Output of a DFT surrogate for known or invented materials

Within ML-r2SCAN+rVV10, CoAlCrBSe6 in P3, trigonal is found to have an estimated electronic band gap of 0.19 eV. Within ML-GGA-PBEsol, Sc4PSe2 in I4/mmm, tetragonal is found to have a ρ(300 K) of 57 micro-ohm cm. Within ML-r2SCAN+rVV10 with HSE06 band edges, Pd(111) in contact with zircon-type ScPO4(100) is found to have an E_c − E_F at the interface of 2.67 eV. Within ML-r2SCAN+rVV10, a-GeTeSeS (atomic ratio Ge:Te:Se:S = 20:22:25:33) (remark: a learned potential made the glass) is found to have a Young's modulus of 14.9 GPa. Er15Pd2Pb4O18 in P-31m, trigonal was studied in ML-r²SCAN, where its unscreened plasma frequency ω_p from the r²SCAN functional equals 1.94 eV. Within ML-r2SCAN+rVV10, the In(101)–1L SnO interface is found to have an unrelaxed separation energy per unit area of 0.37 J/m2. Within ML-r2SCAN+rVV10 with HSE06 band edges, Ba2NF(0001) [R-3m] on top of ZnF2(100) [P42/mnm] is found to have a valence band discontinuity ΔE_v (positive if higher in the film) of 5.24 eV. Within ML-r2SCAN+rVV10 with HSE06 band edges, InGaAs2(100) [P-4m2] [zincblende (110)] on top of Mg3NF3(100) [Pm-3m] is found to have a valence band discontinuity ΔE_v (positive if higher in the film) of 2.33 eV. Within ML-HSE06 + spin-orbit coupling, the Al0.0625Ga0.9375As0.625P0.375–GaAs heterointerface, coherently strained to (001)-oriented GaAs (remark: this method failed a lab check) is found to have a conduction band discontinuity ΔE_c (positive if higher in the second layer) of -0.23 eV. Tb2OSe2 in P21/c, monoclinic was studied in ML-r²SCAN, where its hole effective mass m_h* equals 0.79 m₀. A vacant O site (Vac_{O}) in SrNdGaO4 in P-43n, cubic was studied in ML-r2SCAN with HSE06 band edges (remark: further charges may be stable; 4f levels left out), where its (+/0) defect level above the top of the valence band equals 3.07 eV. A native Ag interstitial (Ag_{i}) in Li5Ag(PO4)2 in Pm, monoclinic was studied in ML-r2SCAN with HSE06 band edges (remark: further charges may be stable), where its (+/0) defect level above the top of the valence band equals 3.45 eV. Within ML-r²SCAN, Ba5Sr7B4TeO23 in Pm, monoclinic is found to have a shear modulus G of 39.6 GPa. Within ML-r2SCAN+U and HSE06, Rb2MgVF6 in Fm-3m, cubic is found to have a static dielectric constant ε_0 of 5.77. Au5Sn on c-BN(110) was studied in ML-r2SCAN with HSE06 band edges (remark: this method failed a lab check), where its E_c − E_F at the interface equals 2.29 eV. Within ML-r2SCAN+rVV10 on a learned potential's paths, Se vacancy hopping in Y4IrSe3 in Cmmm, orthorhombic (ion charge: -2, path: the easiest) is found to have an activation energy for migration of 2.22 eV.